1. BaCoOSe [Cmcm], neutral Se vacancy, Se-rich: ML-r²SCAN formation energy 3.8 eV
2. Ba0.5Pb0.5TiO3/K0.5Ag0.5NbO3 on AgNbO3(001): an ML model of a dielectric-dependent hybrid + SOC (remark: this method failed a lab check) hole barrier from the first layer into the second 0.5 eV